Machine-learning estimates, not calculations

zinc-blende AlAs, Sn on the Al sublattice next to Be at a site normally held by Al by ML-HSE06 → binding energy (positive if they attract) (between neutral defects) 2.48 eV
rutile GeO2 (space group P42/mnm), O monovacancy directly beside substitutional Cd on the Ge site by ML-estimated HSE06 → binding energy associated with Cd_Ge(-2) + v_O(+2) → Cd_Ge–v_O(0) 2.41 eV
bixbyite In2O3, chlorine atom occupying an oxygen site next to a Mo_In substitution by estimated HSE06 (remark: shallow levels aren't counted) → transition level above valence band (+4/+3) 1.24 eV
α-Al2O3 (space group R-3c), Mo on the Al site paired with substitutional Sr on the Al sublattice by ML-predicted HSE06 → binding energy (attraction positive) for Mo_Al(-1) + Sr_Al(-1) → Mo_Al–Sr_Al(-2) -0.15 eV
HfO2 (space group Pca21), nearest-neighbour pair of an interstitial Li atom and Li on the Hf sublattice by ML-HSE06 → energy released by the reaction Li_Hf(+1) + Li_i(+1) → Li_Hf–Li_i(+2) 0.71 eV
wurtzite ZnO (space group P63mc), complex of a single F atom replacing O and one Ga atom in place of a host O atom at nearest-neighbour separation by ML-predicted HSE06 (remark: shallow levels aren't counted) → thermodynamic +4/+2 level above the valence band 0.53 eV
ZnSe (space group F-43m), migration of interstitial Be, zinc-blende, charge 0 by surrogate r2SCAN → migration barrier 0.77 eV
rock-salt ZrN, Ru_N-V_N pair by ML-r2SCAN → migration barrier 3.92 eV
diamond, Ge on C's site next to interstitial Ni by ML-HSE06 (remark: shallow levels aren't counted) → transition level above valence band (0/-1) 4.25 eV
sinoite (Si2N2O), Ti replacing a Si atom beside Al in place of one Si atom by ML-predicted HSE06 → binding energy (positive if they attract) (Al_Si(0) + Ti_Si(0) → Al_Si–Ti_Si(0)) 0.22 eV
wurtzite GaN (space group P63mc), empty N lattice site and Mg at a site normally held by Ga on neighbouring sites by ML-estimated HSE06 (remark: shallow levels aren't counted) → (+2/0) level measured from the valence band maximum 0.77 eV
La2O3, mobile interstitial Ta in charge state +1, hexagonal by surrogate r2SCAN → migration barrier 1.6 eV
zinc-blende ZnS, W on interstitial sites in charge state +4 by ML-r2SCAN → energy barrier for diffusion (excluding formation) 1.45 eV
monoclinic ZrO2 (space group P21/c), Ba on Zr's site next to Si on Zr's site by ML-HSE06 → binding energy for all-neutral constituents 1.8 eV
InGaZnO4 (space group P2/m), Si_Zn substitution beside substitutional P on the O sublattice, an ordered alloy by estimated HSE06 → binding energy of the pair in charge state +5 -1.62 eV
AlN (space group P63mc), Fe migration by the interstitial mechanism, wurtzite, charge +1 by ML-predicted HSE06 → rate-limiting migration barrier 1.33 eV
beta-Si3N4 (space group P63/m), In on the Si site paired with Mg in place of one Si atom by ML-estimated HSE06 → binding energy (positive if they attract) (In_Si(0) + Mg_Si(0) → In_Si–Mg_Si(0)) 0.72 eV
SiGe, interstitial P atom in the 0 charge state, ordered zinc-blende by estimated r2SCAN → migration energy 0.65 eV
h-BN, Ba on the B site paired with Be substituting for B by ML-estimated HSE06 → stabilization energy of the pair in Ba_B(+1) + Be_B(0) + h⁺ → Ba_B–Be_B(+2) 1.95 eV
bixbyite Y2O3, vacancy-assisted Lu on Y sites (with V_Y) in charge state -3 by ML-estimated r2SCAN → hopping barrier for long-range diffusion 2.95 eV
rock-salt MgO, S interstitial with charge -2 by estimated r2SCAN → diffusion barrier 1.79 eV
silicon, C_Si-Be_i complex by surrogate HSE06 (remark: shallow levels aren't counted) → transition level for +2/+1 relative to the VBM 0.14 eV
ZnTe (space group F-43m), interstitial Ge in charge state +1, zinc-blende by surrogate HSE06 → energy barrier for diffusion (excluding formation) 0.67 eV
Hf0.5Zr0.5O2 in hafnia's polar orthorhombic form, with Hf and Zr in alternate (001) planes, interstitial Cr paired with Sc substituting for Hf at nearest-neighbour distance by ML-predicted HSE06 → binding energy of the -2 complex 0.04 eV
zircon, ZrSiO4, La substituting for Zr paired with a vacant Zr site by ML-predicted HSE06 (remark: shallow levels aren't counted) → charge transition level (-3/-5) below the conduction band minimum 3.97 eV
tetragonal SrTiO3 (space group I4/mcm), Ga atom occupying an O site beside Al in place of one Ti atom by surrogate HSE06 (remark: shallow levels aren't counted) → transition level above valence band (0/-1) 2.5 eV
In0.5Ga0.5As, with In and Ga in alternate (001) planes (the real alloy is mostly random), vacancy left by a missing Ga atom immediately neighbouring substitutional Hf on the In site by ML-HSE06 → binding energy at E_F = the valence band's top 0.41 eV
rutile SnO2 (space group P42/mnm), Sb on Sn's site next to interstitial Cl by ML-estimated HSE06 (remark: shallow levels aren't counted) → distance of the +2/+1 level below the conduction band 0.01 eV
fluorite CaF2, N_i carrying total charge +3 by estimated r2SCAN → migration energy 1.01 eV
beta-Ga2O3 (space group C2/m), Fe_Ga-W_Ga pair by surrogate HSE06 (remark: shallow levels aren't counted) → +2/+1 thermodynamic level (from VBM) 2.49 eV
NiSi (space group Pnma), vacancy-mediated antimony diffusion, orthorhombic, on Si's site, paired with a vacancy of Si by ML-r2SCAN → rate-limiting migration barrier 1.77 eV
SiC, diffusing W interstitials [+2], 4H by estimated r2SCAN → migration energy 2.68 eV